Estimates, from a fitted model

# ML-estimated formation enthalpy [eV/atom]; ML-estimated incompressibility [GPa]
PdGeF6 | -2.21 28.4
LaPPd | -1.39 100
Zn6MnO8 | -1.77 169
Cu3AuSe2 | -0.16 75
TeI2 | -0.09 13.0
Ni4S | -0.18 166
MnP2 | -0.46 137
RuPbI5 | -0.34 13.2